Estimated by a model fitted to DFT

Crystal & Theory & Remark & Work of separation [J/m²] \\
\hline
tungsten dioxide (111)–Pt$_3$Sn(111) interface & ML-predicted r²SCAN+rVV10 & this method has passed no lab check, and failed one on pairs that react & 1.83 \\
P4/mmm NbRu(110) on P41212 SiO2(101) & ML-predicted r²SCAN+rVV10 & this method failed a lab check: work of separation & 2.93 \\
La(111) on Al-ended Ti2AlN(0001) (211 MAX structure) & ML-predicted r²SCAN+rVV10 & this method has passed no lab check, and failed one on pairs that react & 2.35 \\
cubic aluminum arsenide (111)A covered by tetragonal barium tritelluride (100) & ML-predicted r²SCAN+rVV10 & - & 0.89 \\
trigonal Ag$_2$BaS$_2$(10$\bar{1}$1) covered by high-temperature barium metasilicate (001) & ML-predicted r²SCAN+rVV10 & - & 0.5 \\
zinc blende-structured boron nitride (110)–tantalum(110) interface & ML-predicted r²SCAN+rVV10 & this method failed its lab check & 3 \\
Cmcm YGe3(010) on P-62m Pt2Ge(10-10) & ML-predicted r²SCAN+rVV10 & - & 3.34 \\
half-Heusler LiAlSi(100) covered by rhombohedral CuRhO$_2$(01$\bar{1}$2) & ML-predicted r²SCAN+rVV10 & - & 2.71 \\
orthorhombic lanthanum scandate (100) covered by cubic copper niobium sulfide (110) & ML-predicted r²SCAN+rVV10 & - & 0.9 \\
L12 VRh$_3$(100) covered by hexagonal zirconium(0001) & ML-predicted r²SCAN+rVV10 & - & 5.34 \\
hexagonal indium nitride (0001)B covered by trigonal SrMg$_2$N$_2$(0001) & ML-predicted r²SCAN+rVV10 & - & 2.26 \\
silicon carbide (110) [F$\bar{4}$3m] covered by hexagonal strontium(10$\bar{1}$0) & ML-predicted r²SCAN+rVV10 & this method failed a lab check: work of separation & 2.04 \\
cubic indium arsenide (110) covered by B3 aluminum antimonide (110) & ML-predicted r²SCAN+rVV10 & - & 1.52 \\
scandium disilicate (110)–hafnium(0001) interface & ML-predicted r²SCAN+rVV10 & this method failed a lab check: a work of adhesion's change between two substrates & 1.56 \\
P63/mmc Ti(10-10) on Imma BaAg2(011) & ML-predicted r²SCAN+rVV10 & - & 2.06 \\
cubic SrN$_2$O$_6$(110) covered by cubic Pd$_3$Sn(110) & ML-predicted r²SCAN+rVV10 & this method failed a lab check: work of separation & 0.57 \\